# A fitted model's guesses for real and hypothetical materials

| formula | symmetry | system | functional | remark | trap level Et − Ev (−1/0) [eV] |
|---|---|---|---|---|---|
| RbCu3TiSe4 (rubidium copper titanium selenide) | P-43m, no. 215 | Se vacancy (V_Se) | ML-HSE06 hybrid DFT | further charges may be stable | 2.0 |
| Hg3OCl4 | P2_13, no. 198 | W substitutional on Cl (W_Cl) | ML-r2SCAN with HSE06 band edges | further charges may be stable | 2.4 |
| BaAu2Te2 (barium gold telluride) | I4_1/amd, no. 141 | Ba vacancy (V_Ba) | ML-r2SCAN+rVV10 with HSE06 band edges | further charges may be stable | 0.1 |
| SrAgP (strontium silver phosphide) | P6_3/mmc, no. 194 | C substitutional on P (C_P) | ML-r2SCAN with HSE06 band edges | further charges may be stable | 0.0 |